Approximate values: calculated results with some random noise added.

According to approximate r²SCAN, the energy of segregation to the interface from within GaN for substitutional Bi on the N site at the Al0.25Ga0.75N/GaN(0001) interface (impurity sheet density 2.85×10¹⁴ cm⁻²) equals about -0.1 eV.
Approximate r2SCAN+rVV10 with HSE06 band edges puts the conduction band offset (Mg4Nb2O9 relative to HfSe2) for the Mg4Nb2O9(0001)/HfSe2(0001) heterointerface at 4.32 eV.
We report the approximate r²SCAN transition level ε(-/2-) measured from the VBM for the Fe_Ga–Li_Ga complex in α-gallium mononitride as 0.8 eV.
The approximate r²SCAN value of the energy of segregation to the interface from within Si0.5Ge0.5 for Te in place of Ge or Si at the interface of Si0.5Ge0.5 on Si(001) (1.69×10¹⁴ per cm²) (remark: the alloy is an ordered stand-in) is about -0.03 eV.
Method: approximate r2SCAN+rVV10 with HSE06 band edges; property: electron Schottky barrier; structure: PtCoO2(0001) on top of ScTaO4(110) (remark: this method failed a lab check: a barrier's change between two metals on one substrate); value: about 1.69 eV.
The approximate HSE06 functional places the transition level ε(-/2-) measured from the VBM for the Al_C–B_C complex in carbon (Fd-3m, #227) at 4.2 eV.
Evaluating the complex binding energy for neutral pair from neutral constituents (positive if bound) for the Be_Ga–V_Ga complex in cubic gallium monoarsenide (remark: Be_Ga–v_Ga(0) can rearrange into a lower defect; the host may rearrange around Be_Ga–v_Ga(0); Be_Ga–v_Ga can rearrange into a lower defect; v_Ga can rearrange into a lower defect) with approximate HSE06 gives about 0.7 eV.
Approximate PBE0 predicts the complex binding energy for N_O⁻ + Zn_Al⁻ -> (N_O–Zn_Al)²⁻ (positive if bound) for N on O's site next to Zn on Al's site in α-Al2O3 (R-3c) to be -0.93 eV.
The segregation energy relative to bulk silicon obtained with approximate r²SCAN for Zn substituting for Ge or Si at the Si0.5Ge0.5/Si(111) heterointerface (impurity sheet density 0.65×10¹⁴ cm⁻²) (remark: the alloy is an ordered stand-in) is -0.5 eV.
Approximate r²SCAN puts the (0 0 1) in-plane migration barrier for the tellurium–vacancy pair moving on the arsenic sublattice in ordered zinc-blende InGaAs2 (q=+2) (remark: The guest and the vacancy have formal charges of one sign, so they may repel, and be kept together only by the definition; In r2SCAN, at the highest saddle, a mostly filled level lies 0.22 eV above the host's conduction edge, so with that method's gap the defect may not hold this charge there) at about 2.22 eV.
Applied to interstitial copper diffusion in zircon-type ZrSiO4 (q=+1), approximate HSE06 gives the migration barrier Em in the [0 0 1] direction as 0.1 eV.
In the approximate r2SCAN (VASP, relaxed) description of Sn in a void on the film side of the a-Ti0.50Si0.50/Si interface (sample 1, site 1, coordinated by 1 Ti and 8 Si), the change in n-type Schottky barrier height is -0.1 eV.
Question: For SrTl(100) on top of BaB2O4(11-20) (remark: this method failed a lab check: a barrier's change between two metals on one substrate), what is the hole Schottky barrier in approximate r2SCAN+rVV10 with HSE06 band edges? Answer: about 4.15 eV.
Based on approximate HSE06, the complex binding energy for Ge_La³⁻ + Zr_La⁺ -> (Ge_La–Zr_La)²⁻ (positive if bound) for Ge on La's site next to Zr on La's site in hexagonal La2O3 (P-3m1) is estimated at about 0.9 eV.
The approximate HSE06 number for the complex binding energy for Ga_Hf⁻ + Y_Zr⁻ -> (Ga_Hf–Y_Zr)²⁻ (positive if bound) of the Ga_Hf–Y_Zr complex in hafnium zirconate (Pc, #7, ordered alloy phase) is about -0.4 eV.
In the approximate r²SCAN description of Be incorporated on Ge or Si sites at the boundary between the Ge layer and the underlying Si(001) (impurity sheet density 1.69×10¹⁴ cm⁻²), the E(impurity in Ge) − E(impurity in Si) is -1.24 eV.
